# Values estimated by a neural network for possibly hypothetical materials (not simulated directly)

[ML-hybrid DFT (HSE06)] Na4ZrS4 (P21/c): predicted direct gap Eg^dir = 4.05 eV
[ML-DFT (r2SCAN)] VCoIr6 (P-6m2): elastic constant C11 = 585 GPa